Compound & Space group & Theory & Hole mass [m_e] \\
\hline
Pb2GdTaO6 & C2/m & ML-DFT-r2SCAN & 1.07 \\
EuSn2I6 & R-3m, No. 166 & ML-r2SCAN+rVV10 & 20.3 \\
Ba2Sr2BeO5 & R3, No. 146 & ML-DFT-r2SCAN & 3.07 \\
K3RbAg3SnAsP2 & Cm, No. 8 & ML-r2SCAN+rVV10 & 0.87 \\
Cd4GeS6 & Cc & ML-r2SCAN+rVV10 & 1.30 \\
K3Cs2SnP3 & Cmce, No. 64 & ML-r2SCAN+rVV10 & 3.02 \\
C12H8F2O2 & P21/c, No. 14 & ML-r2SCAN+rVV10 & 6.1 \\
ordered Ga0.25Al0.75Sb & P-43m, No. 215 & ML-r2SCAN+rVV10 & 0.36 \\